Within ML-DFT-r2SCAN, non-crystalline La0.5Si0.3Sc0.2OxNy (N/(N+O) = 0.3) (remark: a learned potential made the glass) is found to have an estimated gap with tail states of 2.97 eV.
Within ML-DFT-r2SCAN, non-crystalline Si0.84Ti0.09Sc0.07O1.965 (remark: a learned potential made the glass) is found to have an estimated gap with tail states of 3.74 eV.
non-crystalline Ge24Sb13Se48Si15 was studied in ML-DFT-HSE06 (remark: a learned potential made the glass), where its estimated gap without tail states equals 1.85 eV.
non-crystalline Si0.78Sr0.22O1.78 was studied in ML-DFT-r2SCAN (remark: a learned potential made the glass), where its estimated gap with tail states equals 4.33 eV.
Within ML-DFT-HSE06, non-crystalline Si0.81Mg0.19OxNy (N/(N+O) = 0.28) (remark: a learned potential made the glass) is found to have an estimated gap with tail states of 4.56 eV.
Within ML-r2SCAN+D3, amorphous As32Sb18Si8S34Te8 (remark: a learned potential made the glass) is found to have an estimated gap without tail states of 1.54 eV.
Within ML-DFT-r2SCAN, amorphous As69Ta31 oxynitride with 12% N (remark: a learned potential made the glass) is found to have an estimated gap with tail states of 2.77 eV.
Within ML-r2SCAN+D3, non-crystalline Ge5Se37Si35Te23 (remark: a learned potential made the glass) is found to have an estimated gap without tail states of 1.78 eV.